Output of a DFT surrogate for known or invented materials:

With ML-r²SCAN, we obtain for Mg2ZrVNi4 (#187) an estimated Eg (with SOC) of 0.00 eV.
Calculations on Eu(BH4)2 (#70) with ML-r²SCAN yield an estimated Eg (with SOC) of 0.76 eV.